Values estimated by a neural network (not simulated directly)

1. Pu₂SC₂ [P3̄m1, No. 164]: ML-r²SCAN, quasi-harmonic to first order mean linear thermal expansion at 300 K by r2SCAN 9.4 10⁻⁶/K
2. NaNiVO₄ (100) [Pnma, No. 62], from the bulk band edges: ML-HSE06 hybrid DFT ionization energy 6.61 eV